Machine-learning estimates, not calculations

Task: estimate the ML-HSE result for Be on Si's site next to Li on Zr's site in ZrSiO4 (space group I41/amd) (remark: shallow levels aren't counted).
Answer: (+/0) thermodynamic transition level above the valence band edge 0.6 eV

Q: What does ML-predicted HSE give for a Cl–In defect pair (Cl_C–In_Si) in 4H-silicon carbide (space group No. 186)?
A: The E_b (positive if bound) for neutral defects is 3.44 eV.

Task: estimate the surrogate HSE result for an Al–Sc defect pair (Al_C–Sc_C) in carbon (space group No. 227).
Answer: E_b (positive if bound) for (Al_C–Sc_C)′ from Al_C′ + Sc_C× 1 eV

Q: What does surrogate HSE give for F on Si's site next to interstitial K in diamond cubic Si (space group Fd-3m)?
A: The E_b (positive if bound) for neutral defects is 1.68 eV.

Q: What does ML-estimated HSE give for a Cd–vacancy defect pair (Cd_In–v_O) in bixbyite indium oxide (space group No. 206)?
A: The E_b (positive if bound) for n-type limit, E_F = E_c is 1.18 eV.

Q: What does ML-predicted HSE give for B on Si's site next to Br on N's site in beta-Si3N4 (space group P63/m) (remark: shallow levels aren't counted)?
A: The (+/-) thermodynamic transition level above the valence band edge is 4.09 eV.

Task: estimate the ML-estimated HSE result for a Be–Fe defect pair (Be_Cu–Feᵢ) in cuprite (cuprous oxide) (remark: shallow levels aren't counted).
Answer: (2+/+) thermodynamic transition level above the valence band edge 0.49 eV

Q: What does ML-HSE give for a Nb–vacancy defect pair (Nb_Ga–v_Ga) in beta-gallium oxide?
A: The E_b (positive if bound) for (Nb_Ga–v_Ga)•• from Nb_Ga•• + v_Ga× is 0.82 eV.

Task: estimate the ML-estimated HSE result for Ga on La's site next to interstitial O in hexagonal La2O3 (space group P-3m1).
Answer: E_b (positive if bound) for n-type limit, E_F = E_c 0.16 eV

Task: estimate the ML-predicted r²SCAN result for N interstitial migration in hafnium oxide (space group No. 29) (polar orthorhombic, q=-1).
Answer: migration barrier 0.86 eV

Task: estimate the estimated HSE result for a vacancy of Ce next to interstitial vanadium (V, which isn't a vacancy) in ceria (CeO2) (space group Fm-3m) (remark: shallow levels aren't counted).
Answer: (2-/3-) thermodynamic transition level above the valence band edge 3.44 eV

Task: estimate the surrogate r²SCAN result for Sn interstitial migration in zinc sulfide (space group No. 216) (zinc-blende, q=+2).
Answer: migration barrier 1.01 eV

Task: estimate the ML-estimated HSE result for an Ag–Sc defect pair (Ag_Ga–Sc_Ga) in wurtzite gallium nitride (space group No. 186).
Answer: E_b (positive if bound) for (Ag_Ga–Sc_Ga)× from Ag_Ga× + Sc_Ga× 0.08 eV

Task: estimate the ML-HSE result for an As–Ba defect pair (As_O–Ba_Si) in sinoite (disilicon dinitride oxide) (remark: shallow levels aren't counted).
Answer: (0/-) thermodynamic transition level below the conduction band edge 3.76 eV

Q: What does surrogate r²SCAN give for N interstitial migration in gallium phosphide (space group No. 216) (zinc-blende, q=-2)?
A: The migration barrier is 1.35 eV.

Q: What does ML-HSE give for a Sn–K defect pair (Sn_Zn–Kᵢ) in zincblende zinc selenide (space group No. 216)?
A: The E_b (positive if bound) for (Sn_Zn–Kᵢ)••• from Sn_Zn•• + Kᵢ• is -0.73 eV.

Task: estimate the surrogate r²SCAN result for v_Zr-mediated Ge_Zr diffusion in zirconium nitride (space group No. 225) (rock-salt).
Answer: migration barrier 3.08 eV

Q: What does estimated HSE give for a Hf–vacancy defect pair (Hf_Zn–v_O) in wurtzite zinc oxide (space group No. 186) (remark: shallow levels aren't counted)?
A: The (4+/2+) thermodynamic transition level above the valence band edge is 0.87 eV.

Q: What does ML-HSE give for an In–W defect pair (In_Zr–W_Zr) in monoclinic zirconia (space group No. 14) (remark: shallow levels aren't counted)?
A: The (2+/+) thermodynamic transition level above the valence band edge is 0.25 eV.

Task: estimate the ML-HSE result for C on O's site next to F on O's site in rutile SnO2 (space group P42/mnm).
Answer: E_b (positive if bound) for (C_O–F_O)× from C_O′ + F_O• 0.72 eV

Task: estimate the ML-estimated r²SCAN result for Au interstitial migration in calcium fluoride (space group No. 225) (fluorite-type, q=+1).
Answer: migration barrier 1.32 eV

Task: estimate the ML-HSE result for a B–Be defect pair (B_In–Be_In) in cubic indium phosphide (space group No. 216).
Answer: E_b (positive if bound) for (B_In–Be_In)• from B_In× + Be_In′ + 2 h⁺ -0.03 eV

Task: estimate the ML-r²SCAN result for W migration by the interstitial mechanism in GaAs (space group F-43m) (zinc-blende, charge +2).
Answer: migration barrier 1.37 eV

Q: What does estimated HSE give for Sc on Sn's site next to interstitial Li in α-SnO (space group P4/nmm)?
A: The E_b (positive if bound) for (Sc_Sn–Liᵢ)× from Sc_Sn′ + Liᵢ• is 0.41 eV.

Task: estimate the ML-predicted HSE result for a C–In defect pair (C_O–In_Al) in α-alumina.
Answer: E_b (positive if bound) for neutral defects 0.4 eV

Q: What does ML-r²SCAN give for I interstitial migration in magnesium oxide (space group No. 225) (rock-salt, q=+3)?
A: The migration barrier is 2.24 eV.

Task: estimate the surrogate HSE result for a Te–Te defect pair (Te_O–Te_O) in wurtzite beryllium oxide (space group No. 186) (remark: shallow levels aren't counted).
Answer: (4+/3+) thermodynamic transition level below the conduction band edge 8.99 eV

Task: estimate the ML-predicted HSE result for Ta on Al's site next to Zr on Al's site in wurtzite AlN (space group P63mc) (remark: shallow levels aren't counted).
Answer: (0/-) thermodynamic transition level above the valence band edge 4.92 eV

Task: estimate the ML-estimated r²SCAN result for P interstitial migration in germanium (space group No. 227) (diamond-cubic, q=+1).
Answer: migration barrier 0.44 eV

Task: estimate the surrogate HSE result for I migration by the vacancy mechanism in SiO2 (space group P3221) (α-quartz, on O's site, paired with a vacancy of O, charge +1).
Answer: migration barrier 4.97 eV

Q: What does estimated HSE give for Al interstitial migration in molybdenum disulfide (space group No. 194) (bulk 2H, q=+3)?
A: The migration barrier is 1.21 eV.

Task: estimate the estimated HSE result for Ta interstitial migration in boron arsenide (space group No. 216) (zinc-blende, q=+2).
Answer: migration barrier 2.68 eV